Neural-network predictions for real and hypothetical materials (not first-principles results).

When interstitial Al in GaAl7N8 (space group Cm) is calculated with ML-r2SCAN with HSE06 band edges (remark: further charges may be stable), the donor level (+1/0) above E_v is 4.53 eV.
When the oxygen vacancy in monoclinic Ta2NbO8 (space group C2/m) is calculated with ML-DD-RSH-CAM (remark: further charges may be stable), the donor level (+1/0) above E_v is 3.96 eV.